K2CaNpSe4 (space group P2/m) was studied in ML-r2SCAN meta-GGA, where its static εr equals 10.9.